Calculated results with some random noise added

When a vacancy of Al next to interstitial H in rhombohedral LaAlO3 (space group R-3c) is calculated with approximate hybrid DFT (HSE06) (remark: the host may rearrange around v_Al–H_i(+2); the host may rearrange around v_Al(+1)), the binding energy (positive if they attract) (v_Al(+1) + H_i(+1) → v_Al–H_i(+2)) is 1.68 eV.
We ran approximate hybrid DFT (HSE06) on a C-for-O substitution complexed with a C-for-O substitution in α-Al2O3 (space group No. 167) (remark: C_O–C_O(+4) may not be converged; the host may rearrange around C_O–C_O(+4); a level of C_O–C_O may be missing) and found that its binding energy (positive if they attract) (C_O(+2) + C_O(+2) → C_O–C_O(+4)) is 3.04 eV.
We ran approximate hybrid DFT (HSE06) on an O-site vacancy complexed with an O-site vacancy in monoclinic HfO2 (space group No. 14) and found that its binding energy (positive if they attract) (v_O(-1) + v_O(-1) → v_O–v_O(-2)) is 0.52 eV.
When a Sn-for-Ga substitution complexed with a Ca-for-Ga substitution in GaN is calculated with approximate hybrid DFT (HSE06), the binding energy (positive if they attract) (Ca_Ga(-1) + Sn_Ga(+1) → Ca_Ga–Sn_Ga(0)) is 0.34 eV.
We ran approximate hybrid DFT (HSE06) on a Te-site vacancy complexed with an As-for-Te substitution in CdTe (remark: the host may rearrange around As_Te–v_Te(-1)) and found that its binding energy (positive if they attract) (As_Te(-1) + v_Te(0) → As_Te–v_Te(-1)) is -0.17 eV.
We ran approximate hybrid DFT (HSE06) on Li at an interstitial site complexed with a Sn-for-Si substitution in α-quartz SiO2 (space group No. 154) and found that its binding energy (positive if they attract) (Sn_Si(0) + Li_i(+1) → Sn_Si–Li_i(+1)) is 0.08 eV.
We ran approximate hybrid DFT (HSE06) on Be hopping between interstitial positions in GaAs (q=+2) and found that its migration barrier (in all three dimensions) is 0.43 eV.
When H at an interstitial site complexed with a Mg-for-Si substitution in 4H-SiC is calculated with approximate hybrid DFT (HSE06), the transition level above valence band (0/-1) is 0.39 eV.
When Al on Si's site next to Pt on Si's site in diamond cubic Si (space group Fd-3m) is calculated with approximate hybrid DFT (HSE06), the binding energy (positive if they attract) (between neutral defects) is 1.22 eV.
When an O-site vacancy complexed with a Ga-for-Ge substitution in rutile GeO2 (space group No. 136) is calculated with approximate hybrid DFT (HSE06), the binding energy (positive if they attract) (Ga_Ge(-1) + v_O(+2) → Ga_Ge–v_O(+1)) is 1.14 eV.
We ran approximate hybrid DFT (HSE06) on Ge on Zr's site next to Y on Zr's site in monoclinic ZrO2 (space group P21/c) and found that its transition level above valence band (-1/-3) is 3.81 eV.
When a N-for-O substitution complexed with an Al-for-Zr substitution in ordered Hf0.5Zr0.5O2 (space group No. 7) (compositionally ordered alloy) is calculated with approximate hybrid DFT (HSE06) (remark: the host may rearrange around Al_Zr–N_O(+4)), the transition level above valence band (+4/+3) is 1.23 eV.
We ran approximate hybrid DFT (HSE06) on Cl on O's site next to S on O's site in beta-Ga2O3 (space group C2/m) and found that its binding energy (positive if they attract) (Cl_O(+1) + S_O(+2) → Cl_O–S_O(+3)) is -0.36 eV.
We ran approximate hybrid DFT (HSE06) on F at an interstitial site complexed with F at an interstitial site in zinc-blende Si0.5Ge0.5 (compositionally ordered alloy) (remark: F_i–F_i(0) can rearrange into a lower defect; at or just beyond a band edge in HSE06) and found that its transition level above valence band (0/-2) is 1.13 eV.
When an O-site vacancy complexed with a Zn-for-In substitution in bixbyite In2O3 is calculated with approximate hybrid DFT (HSE06), the binding energy (positive if they attract) (Fermi level at mid-gap) is 1.02 eV.
We ran approximate hybrid DFT (HSE06) on an In-site vacancy complexed with a Hf-for-In substitution in ZnGaInO4 (space group No. 10) (compositionally ordered alloy) (remark: Hf_In–v_In can rearrange into a lower defect) and found that its binding energy (positive if they attract) (Hf_In(+1) + v_In(-2) → Hf_In–v_In(-1)) is 0.96 eV.
We ran approximate hybrid DFT (HSE06) on Al on B's site next to Mg on B's site in h-BN (space group P63/mmc) (remark: Al_B–Mg_B(+1) has rearranged away from the named sites; Al_B–Mg_B(0) has rearranged away from the named sites) and found that its transition level above valence band (+1/0) is 0.67 eV.
We ran approximate hybrid DFT (HSE06) on a Zr-for-Al substitution complexed with a Mg-for-Al substitution in AlN and found that its binding energy (positive if they attract) (Mg_Al(-1) + Zr_Al(+1) → Mg_Al–Zr_Al(0)) is 0.5 eV.
When a N-for-O substitution complexed with a N-for-O substitution in anatase TiO2 (space group No. 141) is calculated with approximate hybrid DFT (HSE06) (remark: N_O–N_O(+8) has rearranged away from the named sites; N_O–N_O(+8) may not be converged; a level of N_O–N_O may be missing), the binding energy (positive if they attract) (N_O(+4) + N_O(+4) → N_O–N_O(+8)) is 0.25 eV.
When an O-site vacancy complexed with a N-for-O substitution in hexagonal La2O3 (space group No. 164) is calculated with approximate hybrid DFT (HSE06) (remark: the host may rearrange around N_O–v_O(+8); N_O–v_O(+8) may not be converged; N_O–v_O(+7) has rearranged away from the named sites; N_O–v_O(+7) may not be converged; a level of N_O–v_O may be missing), the transition level below conduction band (+8/+7) is 4.92 eV.
When a Li-for-Be substitution complexed with a B-for-Be substitution in bromellite (BeO) is calculated with approximate hybrid DFT (HSE06) (remark: B_Be–Li_Be(-6) can rearrange into a lower defect; some electrons of B_Be–Li_Be(-6) may be the host's own; B_Be–Li_Be(-6) may not be converged; B_Be(-4) can rearrange into a lower defect; B_Be(-4) may not be converged), the binding energy (positive if they attract) (Fermi level at the conduction band's bottom) is -1.63 eV.
We ran approximate hybrid DFT (HSE06) on Al on Si's site next to Al on Si's site in HfSiO4 (space group I41/amd) (remark: the host may rearrange around Al_Si–Al_Si(+1)) and found that its binding energy (positive if they attract) (Al_Si(0) + Al_Si(+1) → Al_Si–Al_Si(+1)) is 0.87 eV.
We ran approximate hybrid DFT (HSE06) on Na on Zn's site next to Na on Zn's site in wurtzite ZnO (space group P63mc) and found that its transition level above valence band (-1/-2) is 0.96 eV.